* amorphous Ge31Sb21Se48: ML-r2SCAN with HSE06's shift (remark: a learned potential made the glass; this method failed a lab check) estimated Tauc gap 0.79 eV